# Estimates from a network trained on simulations for known or invented materials (not calculations)

amorphous W62Hf38 oxide / ML-DFT-r2SCAN (remark: a learned potential made the glass) / static dielectric constant: 11
P63/mcm Zr5Al3C(0001) on Pnma Co2Si(001) / ML-r2SCAN+rVV10 (remark: this method failed a lab check) / ideal work of separation: 4.2 J/m2
Ta5Ir4Au (P4/mmm) / ML-r2SCAN+rVV10 / compression modulus: 279 GPa
K2UO4 (I4/mmm), Ta on U's site / ML-DFT-HSE06 (remark: further charges may be stable) / E(1−/0) - E_VBM: 1.6 eV
triclinic MnP₂IrO₇ (#2), at T = 300 K / ML-r2SCAN+U / isotope-pure lattice thermal conductivity (LTC): 3.1 W m-1 K-1
rhombohedral LaNiO₃(0001) surface (#166) / ML-RPBE / ΔE_OH* (RPBE): 0.7 eV
Ruddlesden-Popper Ca₃Ti₂O₇(100)/α-SrBr₂(110) / ML-r2SCAN+rVV10 with HSE06 band edges / ΔEv (Ca₃Ti₂O₇ relative to SrBr₂): 0.3 eV
monoclinic Ta₃SbS₆(201̄) surface (#11) / ML-r2SCAN+rVV10 / electron work function: 4.9 eV
amorphous Al94Sc6 oxide / ML-r2SCAN+rVV10 (remark: a learned potential made the glass) / formation energy E_f: -3.3 eV/atom
Pd in contact with InAlAs₂(001) / ML-DFT-r2SCAN / areal energy density of the interface: -1.4 J/m2
Pd(111) on a Si-terminated A15-type Mo₃Si(110) substrate / ML-r2SCAN+rVV10 (remark: this method failed a lab check) / ideal work of separation: 4.1 J/m2
InP/Zn0.875Cd0.125S0.625Te0.375 on In0.75Al0.25As(001) / ML-HSE06 + spin-orbit coupling (remark: this method failed a lab check) / ΔEc (Zn₀.₈₇₅Cd₀.₁₂₅S₀.₆₂₅Te₀.₃₇₅ relative to InP): 0.4 eV